Approximate values from a learned model for real and hypothetical materials

Compound; Symmetry; System; Theory; Remark; Result
AgSTiN; Pnnm, orthorhombic; (011) facet; ML-r2SCAN; -; surface energy 0.60 J/m²
trigonal Mg4Ta2O9(0001) covered by cubic NiAl(110); -; -; ML-r2SCAN+rVV10 with HSE06 band edges; this method failed a lab check; electron Schottky barrier 2.71 eV
Ta9VO25; I-4, tetragonal; Ga_Ta center; ML-HSE06; further charges may be stable; (+1/0) defect level above the top of the valence band 0.91 eV
Co2MnO4; Imma, orthorhombic; (001) facet; ML-r2SCAN; -; surface energy 1.28 J/m²
GaN–amorphous Si2O3 interface; -; -; ML-r2SCAN with hybrid band edges; "a learned potential made the glass; this method failed a lab check"; barrier height for electrons going from GaN to Si2O3 4.03 eV
Ta4WRu; P4/mmm; (102) surface; ML-r2SCAN; -; surface energy 3.05 J/m²
CuZn(110) on LaInO3(001) (orthorhombic perovskite structure); -; -; ML-r2SCAN+rVV10 with HSE06 band edges; -; electron Schottky barrier 1.60 eV
MoCrP2; Imm2, orthorhombic; -; ML-r2SCAN; -; ħω_p 2.34 eV
Ag(001) on YOF(0001) (rhombohedral oxyfluoride structure); -; -; ML-r2SCAN+rVV10; this method failed a lab check; ideal work of separation (W_sep) 0.44 J/m²
RbAlSiO4; R3c, rhombohedral; -; ML-HSE06; -; estimated band-gap energy 6.24 eV
C6H4Ag2N8; Pna21; -; ML-r2SCAN+rVV10; -; hole effective mass mp* 4.9 m0
Na7Ca2Pd; P4/mmm, tetragonal; (001) facet; ML-r2SCAN; -; H adsorption energy (r2SCAN) -0.21 eV
InCsTe; Cm; (010) surface; ML-r2SCAN; -; E_vac − E_VBM 3.53 eV
MgCo2P; Pnma, orthorhombic; Vac_Co^{0} center, Co-rich; ML-r2SCAN; -; E_f 0.58 eV
cubic GaAs(100) on an orthorhombic InPO4(001) substrate; -; -; ML-r2SCAN+rVV10; this method failed a lab check; separation work 1.59 J/m²
amorphous Sb84Al16 oxynitride with 37% N; -; -; ML-r2SCAN; a learned potential made the glass; per-atom formation energy -1.27 eV/atom
a-TaTiBaWOx (Ta:Ti:Ba:W = 44:23:17:16); -; -; ML-r2SCAN+rVV10; a learned potential made the glass; dens. 6.32 g/cm3
P-3m1 SnSe2(0001) on P-3m1 CaMg2Sb2(10-11), fit 2; -; -; ML-r2SCAN+rVV10 with HSE06 band edges; -; barrier height for holes going from SnSe2 to CaMg2Sb2 -1.24 eV
ZnFeSn2O6; P1; -; ML-r2SCAN+U; -; electron band mass 0.267 m0
CaCuSn; P6_3mc, hexagonal; one copper and one tin atom with their lattice sites swapped, charge: 0; ML-r2SCAN; -; antisite pair formation energy (nearby sites) 1.19 eV
CaIn2S4; Fddd, orthorhombic; Vac_S center; ML-r2SCAN+rVV10 with HSE06 band edges; further charges may be stable; (0/-1) defect level above the top of the valence band 2.90 eV
La5Yb3Se2; P-3m1; (10-13) surface; ML-r2SCAN; -; electron work function 2.84 eV
Pnma CuSbS2(001) on P63/mmc MoSe2(0001), fit 2; -; -; ML-r2SCAN+rVV10; this method failed a lab check; separation work 0.31 J/m²
Cs3BeGe4; Pnma, orthorhombic; (001) facet; ML-r2SCAN; -; surface energy 0.18 J/m²
β-NaFeO2-structured LiGaO2(010)–Y(0001) interface; -; -; ML-r2SCAN+rVV10; this method failed a lab check; ideal work of separation (W_sep) 2.86 J/m²
Sr13Ga14; C2/m, monoclinic; Vac_Sr^{0} center, Sr-rich; ML-r2SCAN; -; E_f 1.40 eV
Pm-3n Mo3Ge(100) on P-4m2 AlInP2(100) [zincblende (110)]; -; -; ML-r2SCAN+rVV10 with HSE06 band edges; this method failed a lab check; electron Schottky barrier 1.00 eV
Ba2SeF2; F-43m; O on F's site, in the growth that favours it most; ML-r2SCAN with HSE06 band edges; further charges may be stable; formation energy (EF = Eg/2) -0.09 eV
LaY2Hf2Cu3Sn2; P2/c, monoclinic; -; ML-r2SCAN; -; shear modulus G 36.5 GPa
IrTe2–GaS monolayer interface; -; -; ML-r2SCAN+rVV10; -; unrelaxed work of separation W_sep 0.24 J/m²
a-In–Sr–Sb–Te (12 at.% In, 3 at.% Sr, 19 at.% Sb and 66 at.% Te); -; -; ML-r2SCAN with HSE06's shift; "a learned potential made the glass; this method failed a lab check"; estimated Eg (Tauc) 0.70 eV
NiFe10O16; C222_1, orthorhombic; -; ML-r2SCAN+U; -; hole effective mass mp* 2.64 m0